Note: every value here is a machine-learned estimate of the named method's result; none was calculated or measured. Some random noise has been added.

What does ML-estimated HSE give for the association energy (> 0 is attractive) for neutral pair from neutral constituents of the Pd interstitial paired with the Sc interstitial in wurtzite AlN? 2.4 eV.
At the ML-estimated HSE level, the pair binding energy (energy of the isolated neutral defects minus that of the neutral pair) for the first-neighbour pair formed by one phosphorus atom in place of a host Mo atom and the magnesium-on-Mo substitution in 1L-MoS2 is about 1.45 eV.
The short answer is that the ML-estimated HSE association energy (positive = bound) for neutral pair from neutral constituents for a H-on-S substitution adjacent to the Cr interstitial (H_S–Cr_i) in 2H-WS2 (P63/mmc, no. 194) is about 1.4 eV.
For a system consisting of substitutional carbon on the Se site immediately neighbouring the Zn_W substitutional defect in 1L-WSe2, the ML-estimated HSE pair binding energy (neutral charge states, negative if unbound) is about 1.0 eV.
